# Approximate values from a learned model

compound; symmetry; case; method; remark; result
Tl₅Ag₄S₄; I4/m; -; ML-r2SCAN+rVV10; -; incompressibility 37 GPa
iridium(110)/ML phosphorene junction; -; -; ML-r2SCAN+rVV10 with HSE06 band edges; this method failed a lab check; barrier height ΦBn 0.5 eV
Nd₃AgSiS₇; P6₃; point defect Si_Ag, in the growth environment that most promotes this defect; ML-r2SCAN with HSE06 band edges; further charges may be stable; defect formation energy E^f for a mid-gap Fermi level 0.8 eV
La8Co3NS3; C2; -; ML-r2SCAN+rVV10; -; plasma frequency ωp 1.4 eV
In₀.₆₈₇₅Ga₀.₃₁₂₅As₀.₇₅P₀.₂₅/In₀.₆₂₅Al₀.₂₅Ga₀.₁₂₅As heterostructure on GaSb(001); -; -; ML-HSE06 + SOC; this method failed a lab check; band offset CBM(In₀.₆₂₅Al₀.₂₅Ga₀.₁₂₅As) − CBM(In₀.₆₈₇₅Ga₀.₃₁₂₅As₀.₇₅P₀.₂₅) 0.2 eV
K2TiO3; C2/m; (100) surface, from the bulk band edges; ML-HSE; -; valence band maximum below the vacuum level 4.6 eV
Ca₁₀FeP₁₀Pd; P2/m; -; ML-HSE; -; predicted bandgap 0.1 eV
Zr₃Si₁₄Ge₇; P6₃/m; migration of the silicon vacancy, path: the easiest; ML-r2SCAN on a learned potential's paths; -; activation energy for migration 0.5 eV